Predictions of a model fitted to DFT for materials that may not exist (not calculations):

1. trigonal PdPtBi2 [P-3m1], point defect V_Pt (q = 0), Pt-rich growth conditions: ML-r²SCAN formation energy E_f 0.76 eV
2. cubic Cd3TaTe4 [P-43m], point defect V_Te (q = 0), Te-rich growth conditions: ML-r²SCAN formation energy E_f 2.37 eV
3. NiPt3 [Imm2], neutral Ni vacancy, Ni-rich: ML-r²SCAN formation energy E_f 0.96 eV
4. orthorhombic zirconium monoboride (ZrB) [Cmcm], point defect V_Zr (q = 0), Zr-rich growth conditions: ML-r²SCAN formation energy E_f 4.64 eV
5. Ag6AuGe [Amm2], neutral Ge vacancy, Ge-rich: ML-r²SCAN formation energy E_f 0.48 eV
6. Cs2Cr3Te5Pb3 [Fmm2], neutral Te vacancy, Te-rich: ML-r2SCAN+D4 formation energy E_f 2.49 eV
7. tetragonal Cr2NiIr [P4/mmm], point defect V_Ir (q = 0), Ir-rich growth conditions: ML-r²SCAN formation energy E_f 3.01 eV
8. PdGeN2 [Pna21], neutral N vacancy, N-rich: ML-r²SCAN formation energy E_f 1.30 eV